Source of all values: a machine-learned model estimating the named method's output, not calculations or measurements. Some random noise has been added.

Density functional theory with ML-estimated DFT (r2SCAN) puts the best-site segregation energy (interface minus semiconductor interior) for the Zn_i defect placed at the La-on-Si(001) interface (remark: an idealized interface) at -2.37 eV.
Using ML-estimated DFT (r2SCAN), we find that the interfacial dopant segregation energy for the N_i defect where WC meets Si(001) (remark: an idealized interface) is -1.8 eV.
The table lists the ML-estimated DFT (r2SCAN) minimum segregation energy (interface minus semiconductor interior, at the most favourable site) for As on the Si sublattice placed at the La5Si3-on-SiGe(001) interface (remark: an idealized interface) as -2.01 eV.
The ML-estimated DFT (r2SCAN) data give the interfacial segregation energy (energy at the preferred interface site, taking the semiconductor interior as zero) for an interstitial Mo atom at the Si(001) face beneath a layer of Ta2C (remark: an idealized interface) as -3.65 eV.
If you need the interface segregation energy (lowest-energy interface site minus semiconductor bulk site) for Mo at an interstitial site where WGe2 meets Si(001) (remark: an idealized interface), ML-estimated DFT (r2SCAN) gives -2.1 eV.
We report the ML-estimated DFT (r2SCAN) segregation energy (best interface site versus semiconductor bulk, negative values favour pile-up) for an interstitial Au atom at the V3Si/Si(110) interface (remark: an idealized interface) as -2.70 eV.
For a single Ru interstitial where NiGe (MnP type) meets Si(111) (remark: an idealized interface), we find the ML-estimated DFT (r2SCAN) interface segregation energy (lowest-energy interface site minus semiconductor bulk site) to be -1.65 eV.
Going by ML-estimated DFT (r2SCAN), the segregation energy per atom (most stable interface position minus a position inside the semiconductor) for the W interstitial in the interfacial region of La5Si3/Si(001) (remark: an idealized interface) should be -2.0 eV.
Note that the ML-estimated DFT (r2SCAN) segregation energy for a single P atom replacing Si at the Sc3In/Si(110) interface (remark: an idealized interface) is about -1.0 eV.
As for AuCu3 on Si(001) with B substituting for Si at the interface (remark: an idealized interface), the interfacial segregation energy (energy at the preferred interface site, taking the semiconductor interior as zero) with ML-estimated DFT (r2SCAN) comes out at -0.51 eV.
The table lists the ML-estimated DFT (r2SCAN) interfacial segregation energy for Se on the Si sublattice at an interface site in the Hf3Si2/Si(111) stack (remark: an idealized interface) as -2.4 eV.
Result for interstitial N at the interface of Be on Ge(110) (remark: an idealized interface), ML-estimated DFT (r2SCAN) level, segregation energy per dopant atom: -3.1 eV.
